Surrogate-model predictions

{"compound": "β-Ga2O3", "system": "substitutional Zn on the Ga site adjacent to a Ni interstitial (Zn_Ga–Ni_i)", "method": "ML-hybrid DFT (HSE06)", "association energy (positive if bound) for Fermi level at the host's own trapped hole's level [eV]": 0.14}
{"compound": "α-quartz GeO2", "space_group": "P3121", "system": "Li on Ge's site next to P on O's site", "method": "surrogate hybrid DFT (HSE06)", "association energy (positive if bound) for Li_Ge^{+1} + P_O^{+2} → (Li_Ge–P_O)^{+3} [eV]": 8.58}
{"compound": "Cu2O", "space_group": "Pn-3m", "system": "Li on Cu's site next to Si on O's site", "method": "ML-hybrid DFT (HSE06)", "association energy (positive if bound) for Li_Cu^{0} + Si_O^{0} + h⁺ → (Li_Cu–Si_O)^{+1} [eV]": 0.03}
{"compound": "4H-SiC", "space_group": "P63mc", "system": "Ga on Si's site next to Sb on C's site", "method": "ML-hybrid DFT (HSE06)", "association energy (positive if bound) for Ga_Si^{0} + Sb_C^{+1} → (Ga_Si–Sb_C)^{+1} [eV]": 1.04}
{"compound": "bixbyite In2O3", "space_group": "Ia-3", "system": "interstitial W diffusion, +2 charge state", "method": "ML-DFT (r2SCAN)", "migration barrier [eV]": 1.7}
{"compound": "LaAlO3", "space_group": "R-3c", "system": "H migration by the interstitial mechanism, rhombohedral, charge +1", "method": "surrogate hybrid DFT (HSE06)", "migration barrier [eV]": 0.51}
{"compound": "zinc-blende ZnS", "space_group": "F-43m", "system": "vacancy-mediated F diffusion on the S sublattice, +1 charge state", "method": "ML-estimated hybrid DFT (HSE06)", "migration barrier [eV]": 2.54}
{"compound": "monoclinic HfO2", "system": "Fe interstitial adjacent to a H interstitial (Fe_i–H_i)", "method": "surrogate hybrid DFT (HSE06)", "association energy (positive if bound) for Fe_i^{0} + H_i^{-1} → (Fe_i–H_i)^{-1} [eV]": 0.32}